Formula  Functional  Remark  Modulus of elasticity [GPa]
non-crystalline Si₀.₅₁Mg₀.₂₅Y₀.₂₄O₁.₆₃  ML-r2SCAN+rVV10  a learned potential made the glass  94
non-crystalline silicon boron oxynitride (Si₀.₅₉B₀.₄₁O₁.₃₀₅N₀.₃₂₆)  ML-r2SCAN+rVV10  a learned potential made the glass  67